Rough figures, taken from calculations and perturbed at random.

The approximate HSE06 hybrid DFT data give the metastable (4+/3+) transition level below the conduction band for an oxygen divacancy (VO–VO) in rhombohedral LAO (#167) as about 1.70 eV.
With the approximate HSE06 hybrid DFT functional, the metastable (-/2-) double acceptor level below the conduction band for the silicon-beryllium pair (SiB–BeB) in h-boron nitride (#194) (remark: Be_B–Si_B(-2) may not be converged) works out to about 1.36 eV.
Approximate HSE06 hybrid DFT puts the metastable (2+/+) double donor level below the conduction band for the vacancy-calcium pair (VO–CaZr) in m-zirconium dioxide (remark: the host may rearrange around Ca_Zr–v_O(+2); a lower state of Ca_Zr–v_O(+2) may be missing) at about 3.9 eV.
In the approximate HSE06 hybrid DFT description of Al on Mg's site next to B on Mg's site in MgO (Fm-3m) (remark: Al_Mg–B_Mg(-1) has rearranged away from the named sites; Al_Mg–B_Mg can rearrange into a lower defect), the metastable (0/-) acceptor level below the conduction band is 0.55 eV.
The approximate HSE06 hybrid DFT result for the metastable (0/-) acceptor level below the conduction band of hydrogen in an interstitial position (Hᵢ) in zinc-blende ZnS (#216) is about 1.1 eV.
The approximate HSE06 hybrid DFT metastable (3+/2+) triple donor level below the conduction band for the calcium-carbon pair (CaGa–CO) in monoclinic gallium(III) oxide (remark: the host may rearrange around C_O–Ca_Ga(+3); C_O–Ca_Ga(+3) may not be converged) is about 0.93 eV.
For the nitrogen-hafnium pair (NO–HfZr) in monoclinic zirconium dioxide (#14), we find the approximate HSE06 hybrid DFT metastable (0/-) acceptor level below the conduction band to be about 3.9 eV.
